Every entry in this file is a machine-learned estimate of what the listed functional would return, not a calculated or measured result. Some random noise has been added.

The ML-predicted r²SCAN best-site segregation energy (interface minus semiconductor interior) for Sn on a host lattice site at the junction of PdSi (MnP type) and Ge(111) (remark: an idealized interface) is -0.7 eV.
The ML-predicted r²SCAN number for the energy of segregation (dopant at the optimal interface site minus dopant in the semiconductor) of the MoNi3 (relaxed from COD 1522820)/Si(110) heterointerface hosting O at an interstitial site (remark: an idealized interface) is -0.66 eV.
For the Ga-on-Si substitution sitting between the Au (fcc) film and the SiGe(001) surface (remark: an idealized interface), the segregation energy (dopant energy at the best interface site minus that inside the semiconductor) expected from ML-predicted r²SCAN is -0.31 eV.
Note that the ML-predicted r²SCAN interface segregation energy (lowest-energy interface site minus semiconductor bulk site) for a single Sc interstitial in the interfacial region of Rh2Si (Co2Si type)/SiGe(001) (remark: an idealized interface) is -2.9 eV.
For a system consisting of an interstitial Hf atom located at the SiGe(001)/ScPt boundary (remark: an idealized interface), the ML-predicted r²SCAN dopant segregation energy (positive if the dopant prefers the semiconductor interior to every interface site) is -1.7 eV.
The ML-predicted r²SCAN result for the solute segregation energy (energy with the dopant at its preferred interface site less that with it in the semiconductor) of interstitial Ag at the Si(110) face beneath a layer of ErSi (remark: an idealized interface) is -1.1 eV.
For the P_Si substitutional defect at an interface site in the LaGe/Si(111) stack (remark: an idealized interface), the interface segregation energy at the ML-predicted r²SCAN level of theory is -1.7 eV.
Here the segregation energy for a substitutional Sn atom at an interface site in the Au/Si(001) stack (remark: an idealized interface) is given by ML-predicted r²SCAN as -0.2 eV.
System: the ReSi/Si(111) interface with Ru at an interstitial site (remark: an idealized interface); functional: ML-predicted r²SCAN; segregation energy (dopant energy at the best interface site minus that inside the semiconductor): -2.31 eV.
When As on the Si sublattice at an interface site in the ZrC (rock salt)/Si(111) stack (remark: an idealized interface) is treated with ML-predicted r²SCAN, the interface segregation energy is -1.31 eV.
In this work, the dopant segregation energy (best interface site relative to the semiconductor interior, negative if the interface is preferred) for the Ti_i defect at the interface of Ge(111) with an overlayer of TaNi2 (relaxed from COD 1522278) (remark: an idealized interface) at the ML-predicted r²SCAN level is about -3.4 eV.
